| Compound | Theory | Interface dipole [eV] |
|---|---|---|
| I-42m Cu2CdSiTe4(001) on Cmcm Gd3NbO7(010) | ML-r2SCAN+rVV10 | 0.53 |
| film of As₂S₃(010) (P2₁/c) on BaZrO₃(100) (Pm3̄m) | ML-r2SCAN+rVV10 | 0.17 |
| film of CdS(100) (F4̄3m) on RbHoS₂(0001) (R3̄m) | ML-r2SCAN+rVV10 | 3.43 |
| film of LiAlGe(110) (F4̄3m) on GaP(110) (F4̄3m) | ML-r2SCAN+rVV10 | -0.75 |
| film of WS₂(0001) (P6₃/mmc) on InGaSb₂(112) (P4̄m2) [zincblende (110)] | ML-r2SCAN+rVV10 | 0.13 |
| film of Zr₅Si₃(0001) (P6₃/mcm) on MgMoO₄(110) (C2/m) | ML-r2SCAN+rVV10 | -0.66 |
| Fm-3m Au(111) on I-42d CaGeN2(001) | ML-r2SCAN+rVV10 | 1.22 |
| film of FeNi₃(110) (Pm3̄m) on BAs(110) (F4̄3m) | ML-r2SCAN+rVV10 | -0.65 |
| film of Zn₃P₂(101) (P4₂/nmc) on Ge(100) (Fd3̄m) | ML-r2SCAN+rVV10 | -0.37 |
| P-3m1 SrMg2Bi2(0001) on P-4m2 Ga2AsP(100) [zincblende (110)], fit 2 | ML-r2SCAN+rVV10 | -1.15 |
| film of SrSnO₃(010) (Pnma) on MgAl₂Se₄(0001) (R3̄m), fit 2 | ML-r2SCAN+rVV10 | 0.57 |
| film of MgI₂(0001) (P3̄m1) on CaB₂O₄(001) (Pbcn) | ML-r2SCAN+rVV10 | 0.02 |
| film of NaCl(100) (Fm3̄m) on Na₃As(101̄0) (P6₃/mmc), fit 2 | ML-r2SCAN+rVV10 | 0.05 |
| film of TaC(100) (Fm3̄m) on As₂S₃(010) (P2₁/c) | ML-r2SCAN+rVV10 | -0.74 |
| Fdd2 TiP2S6(110) on Pmc21 LaInN2(010) [wurtzite (10-10)] | ML-r2SCAN+rVV10 | 1.94 |
| film of Th₃N₄(011̄5) (R3̄m) on ZrO₂(110) (P2₁/c) | ML-r2SCAN+rVV10 | -0.47 |
| film of NaAlF₄(010) (Cmcm) on LaInO₃(100) (Pnma) | ML-r2SCAN+rVV10 | -0.82 |
| film of V₂AlC(0001) (P6₃/mmc) on La₂Hf₂O₇(110) (Fd3̄m) | ML-r2SCAN+rVV10 | 2.26 |
| I-42d AgAlTe2(103) on Fd-3m C(110) | ML-r2SCAN+rVV10 | -0.60 |
| film of Ar(111) (Fm3̄m) on HfO₂(100) (P4₂/nmc) | ML-r2SCAN+rVV10 | -0.48 |
| film of YB₂(112̄0) (P6/mmm) on BeS(110) (F4̄3m) | ML-r2SCAN+rVV10 | -1.48 |
| I4mm BaSrTi2O6(100) [perovskite (110)] on P21/m HfSe3(001) | ML-r2SCAN+rVV10 | 0.25 |
| film of V₂O₅(001) (P2₁/m) on BAsO₄(100) (I4̄) | ML-r2SCAN+rVV10 | -0.35 |
| film of NbAs(001) (I4₁md) on BaZnF₄(010) (Cmc2₁) | ML-r2SCAN+rVV10 | 1.42 |